Formula & Space group & Case & Functional & Remark & Result \\
\hline
rhombohedral sodium yttrium sulfide (0001)/hexagonal molybdenum ditelluride (0001) interface, lattice match 2 & - & - & ML-r2SCAN+rVV10 with HSE06 band edges & - & hole barrier from the film into the substrate 0.4 eV \\
a-ZnO–Ga2O3–In2O3–ZrO2 (87 mol% ZnO, 4.9 mol% Ga2O3, 3.8 mol% In2O3, 4.3 mol% ZrO2) & - & - & ML-r2SCAN+rVV10 & a learned potential made the glass & formation energy E_f -1.7 eV per atom \\
YPd7 & Fm-3m & - & ML-r2SCAN meta-GGA & - & predicted E_gap 0.0 eV \\
aluminum arsenide/InxGa1−xAs (x = 0.375) heterojunction, coherently strained to (001)-oriented GaP0.5Sb0.5 & - & - & ML-HSE06+SOC & this method failed a lab check & hole barrier from the first layer into the second layer -0.5 eV \\
a-C0.75H0.25 (density 1.953 g/cm³) & - & - & ML-r2SCAN+rVV10 & a learned potential made the glass & modulus of elasticity 171 GPa \\
BaBi2F12 & P-1 & - & ML-HSE06 hybrid DFT & - & predicted E_gap 4.8 eV \\
Ba6Cu6O17 & P312 & - & ML-r2SCAN meta-GGA & - & predicted E_gap 0.3 eV \\
PbO & Pbcm & Li_{i} defect, at the defect's most favorable μ limit & ML-r2SCAN+rVV10 with HSE06 band edges & further charges may be stable & formation energy (E_F = E_g/2) 0.8 eV \\
Zn3Sn2HgO6 & Pnc2 & - & ML-HSE06 hybrid DFT & - & predicted E_gap 1.7 eV \\
Sr3Al2N4(101) surface & Pnma & - & an ML model of the study of adsorption in HSE06+D4 (starting from r2SCAN's structures) & - & energy of adsorption of OH from the D4-corrected HSE06 hybrid functional -1.3 eV \\
CuZn (110) in contact with tetragonal zirconia-type zirconia (001) & - & - & ML-r2SCAN+rVV10 & this method failed a lab check & interfacial cleavage energy 0.8 J/m^2 \\
Pm4CrO9 & C2/c & neutral Cr vacancy, Cr-rich & ML-r2SCAN meta-GGA & - & defect formation energy 10.5 eV \\